{"compound": "In0.5Al0.5As0.375P0.625/AlAs on GaAs0.125P0.875(001)", "method": "ML-HSE06+SOC", "remark": "this method failed a lab check", "hole barrier from the first layer into the second [eV]": 0.1}
{"compound": "AlAs(110) contacted by Pt2Si", "method": "ML-r2SCAN", "interface energy [J/m²]": 0.7}
{"compound": "TiTe2/1L-TiS3 junction", "method": "ML-r²SCAN+rVV10", "unrelaxed work of separation [J/m²]": 0.3}
{"compound": "As3Ca2LiO14PaRb3", "space_group": "C2/m", "system": "neutral vacant O site, at the O-rich extreme", "method": "ML-PBEsol", "formation energy [eV]": 2.1}
{"compound": "BaCN2", "space_group": "R-3m", "system": "O-on-N substitution, under the most favorable growth conditions for the defect", "method": "ML-r²SCAN with HSE06 band edges", "remark": "further charges may be stable", "formation energy with Fermi level in mid gap [eV]": 1.2}
{"compound": "Si3N4", "space_group": "P63/m", "method": "ML-PBEsol", "static dielectric constant": 8}
{"compound": "CrCs2HfK4O8", "space_group": "P-4m2", "method": "ML-r²SCAN+U", "hole mass [m_e]": 5}
{"compound": "Zn3(BO3)2", "space_group": "Pnnm", "method": "ML-HSE06", "predicted band gap [eV]": 4.8}
{"compound": "Fe(110)/1L-SnSe2 junction", "method": "ML-r²SCAN+rVV10 with HSE06 band edges", "remark": "this method failed a lab check", "electron barrier [eV]": 0.4}
{"compound": "SnSrTe2", "space_group": "P21/c", "system": "T/K = 300", "method": "ML-r²SCAN+rVV10", "isotopically pure lattice thermal conductivity [W/(m K)]": 1.2}
{"compound": "K2Mo3O12Th", "space_group": "C2/c", "method": "ML-r2SCAN", "mean lattice thermal conductivity with one isotope of each element at 300 K by the Boltzmann equation in r2SCAN [W/(m K)]": 1.0}
{"compound": "NiO4S", "space_group": "Cmcm", "system": "T/K = 300", "method": "ML-r²SCAN+U", "isotopically pure lattice thermal conductivity [W/(m K)]": 11}
{"compound": "bilayer HfZrSe4", "method": "ML-r²SCAN+rVV10", "remark": "this method failed a lab check", "work of separation [J/m²]": 0.29}
{"compound": "BaO14Po2SrTi4", "space_group": "P1", "system": "temperature: 300", "method": "ML-r2SCAN", "mean lattice thermal conductivity with one isotope of each element at 300 K by the Boltzmann equation in r2SCAN [W/(m K)]": 1.7}
{"compound": "BaCaSn2Sr2", "space_group": "Pnma", "method": "ML-r2SCAN", "formation energy [eV per atom]": -0.8}
{"compound": "Ba2In3La14Mg2Sr", "space_group": "P-62m", "method": "ML-r2SCAN", "formation energy [eV per atom]": -0.2}
{"compound": "β-Al0.5In0.25Ga1.25O3/β-Ga1.25Al0.75O3 heterojunction on a (010) β-Al0.75In0.5Ga0.75O3 substrate", "method": "an ML model of a dielectric-dependent hybrid+SOC", "remark": "this method failed a lab check", "hole barrier from the first layer into the second [eV]": 0.1}
{"compound": "cubic NbN(100) on ZnSnF6(01-12)", "method": "ML-r²SCAN+rVV10 with HSE06 band edges", "remark": "this method failed a lab check", "electron barrier [eV]": 0.4}
{"compound": "Sn(100)/Bi2O3(010) (bismite structure)", "method": "ML-r²SCAN+rVV10 with HSE06 band edges", "electron barrier [eV]": 1.0}
{"compound": "Mg2Sc2Te5", "space_group": "P63/mmc", "method": "ML-r2SCAN", "predicted band gap [eV]": 0.8}
{"compound": "Au2Ni3Sr", "space_group": "P6/mmm", "system": "neutral vacant Sr site, at the Sr-rich extreme", "method": "ML-r2SCAN", "formation energy [eV]": 3.7}
{"compound": "Cd0.8125Zn0.1875Se/GaSb0.625As0.375 heterojunction on a (001) InP substrate", "method": "ML-HSE06+SOC", "remark": "this method failed a lab check", "hole barrier from the first layer into the second [eV]": -1.3}
{"compound": "O-terminated diamond(111) contacted by Ti5Ge3", "method": "ML-r²SCAN with HSE06 band edges", "remark": "this method failed a lab check", "electron barrier [eV]": 3.3}
{"compound": "AsBrCd2", "space_group": "Pm", "method": "ML-r²SCAN+rVV10", "mean electron effective mass [electron masses]": 0.13}
{"compound": "In0.6875Al0.0625Ga0.25As0.6875P0.3125/InP on GaAs(001)", "method": "ML-HSE06+SOC", "remark": "this method failed a lab check", "electron barrier from the first layer into the second [eV]": 0.1}
{"compound": "LiBeBO3", "space_group": "P21/c", "method": "ML-PBE0", "predicted band gap [eV]": 9.0}
{"compound": "Mg2SeS", "space_group": "Pmmn", "method": "ML-r2SCAN", "electronic permittivity by r2SCAN": 5.4}
{"compound": "Sn8Ge4TeSe5S5O5", "space_group": "C2/c", "system": "(11-1) surface", "method": "ML-r2SCAN", "surface energy [J/m²]": 0.2}
{"compound": "Sn", "space_group": "Fd-3m", "system": "dilute Sb solute", "method": "ML-r2SCAN", "heat of solution from its element [eV]": 0.2}
{"compound": "GaAs0.875Sb0.125/Al0.5Ga0.5As on GaAs(001)", "method": "ML-HSE06+SOC", "remark": "this method failed a lab check", "electron barrier from the first layer into the second [eV]": 0.4}
{"compound": "BeGa2SiN4", "space_group": "Pmn21", "system": "interstitial Mn", "method": "an ML model of the study of a defect (r²SCAN, against HSE06's band edges, with one trapped carrier's self-interaction removed)", "remark": "further charges may be stable", "defect's formation energy in mid-gap, under the growth that favours it [eV]": 4.6}
{"compound": "CaSn0.75Ge0.25O3/Ba0.5Pb0.5Zr0.75Ti0.25O3 on KNbO3(001)", "method": "an ML model of a dielectric-dependent hybrid+SOC", "remark": "this method failed a lab check", "electron barrier from the first layer into the second [eV]": 0.4}